* Al₈Li₂Pd₃Sr₂ [P3m1, #156]: ML-DFT (r2SCAN) avg. Im ε_inter for λ from 800 to 2500 nm 32.1
* CuHf₂Rh [Fm3̄m, #225]: ML-DFT (r2SCAN) avg. Im ε_inter for λ from 800 to 2500 nm 39.6
* Ga₂Si₆Y₃Zn₄ [Amm2, #38]: ML-DFT (r2SCAN) avg. Im ε_inter for λ from 800 to 2500 nm 39.5
* AlMgTa₃ [I4mm, #107]: ML-DFT (r2SCAN) avg. Im ε_inter for λ from 800 to 2500 nm 36.4
* La7Sn3Bi2 [Cmmm]: ML-DFT (r2SCAN) avg. Im ε_inter for λ from 800 to 2500 nm 22.9
* Ag₆AlPd₂Zn₃ [Amm2, #38]: ML-DFT (r2SCAN) avg. Im ε_inter for λ from 800 to 2500 nm 35.7
* CaN₈Ti₇ [Fm3̄m, #225]: ML-DFT (r2SCAN) avg. Im ε_inter for λ from 800 to 2500 nm 15.6
* NdBiS [P31m]: ML-r2SCAN+rVV10 avg. Im ε_inter for λ from 800 to 2500 nm 13.3